Calculated results with some random noise added

| Formula | Symmetry | System | Method | Remark | Result |
|---|---|---|---|---|---|
| wurtzite ZnO | P63mc | nearest-neighbor pair of a Li interstitial and S in place of one O atom | approximate HSE06 | the host may rearrange around S_O(+2) | binding energy for E_F pinned at the valence band's top 0.4 eV |
| silicon | - | substitutional C on the Si site as a nearest neighbour of an extra F atom between lattice sites | approximate HSE06 | - | binding energy (positive if they attract) (C_Si(0) + F_i(+1) → C_Si–F_i(+1)) 0.33 eV |
| monoclinic HfO2 | - | single La atom replacing Hf in the first coordination shell of an interstitial H atom | approximate HSE06 | the host may rearrange around La_Hf–H_i(+2); the host may rearrange around La_Hf(+1) | association energy for La_Hf(+1) + H_i(+1) → La_Hf–H_i(+2) -0.04 eV |
| InGaZnO4 | P2/m | Hf on In's site next to Mg on Zn's site, an ordered alloy | approximate HSE06 | - | charge-conserving binding energy for Hf_In(+1) + Mg_Zn(0) → Hf_In–Mg_Zn(+1) 0.25 eV |
| sapphire (Al2O3) | - | first-neighbour pair formed by Zn substituting for Al and Hf occupying one Al site | approximate HSE06 | - | complex binding energy with E_F at mid-gap 0.6 eV |
| 4H-SiC | - | Ga_Si-S_C complex | approximate HSE06 | - | energy released by the reaction Ga_Si(-1) + S_C(+2) → Ga_Si–S_C(+1) 1.79 eV |
| Cu2O | Pn-3m | O monovacancy in the first coordination shell of Zn substituting for Cu | approximate HSE06 | - | E_B (neutral) 0.16 eV |
| baddeleyite (ZrO2) | - | O vacancy as a nearest neighbour of the C_O substitutional defect | approximate HSE06 | C_O–v_O(+8) is lower with its parts further apart; the host may rearrange around C_O–v_O(+8); C_O–v_O(+8) may not be converged; C_O(+6) may not be converged | binding energy when E_F lies at the host's own trapped hole's level -2.14 eV |